Calculated results with some random noise added

{"compound": "monoclinic HfO2", "space_group": "P21/c", "system": "substitutional Mg on the Hf site adjacent to Mg substituting for Hf", "method": "approximate HSE06", "remark": "Mg_Hf–Mg_Hf(-4) may not be converged", "(-2/-4) level measured from the valence band maximum [eV]": 1.77}
{"compound": "4H-SiC", "system": "C_Si-Mg_Si complex", "method": "approximate HSE06", "+1/0 thermodynamic level (from VBM) [eV]": 0.44}
{"compound": "monoclinic ZrO2", "system": "substitutional germanium on the zirconium sublattice next to tantalum at a zirconium site", "method": "approximate HSE06", "ε(+2/+1) − E_V [eV]": 0}